ordered Ga2Te2.5S0.5 (space group Pmm2, orthorhombic) was studied in ML-r2SCAN+rVV10, where its predicted V(∂Eg^dir/∂V) equals 0.48 eV.
Ra3GaN3 (space group Pnma) was studied in ML-r²SCAN, where its predicted V(∂Eg^dir/∂V) equals -2.12 eV.
Within ML-r²SCAN, Ca6Y2In5RuO18 (space group P-1) is found to have a predicted V(∂Eg^dir/∂V) of 0.15 eV.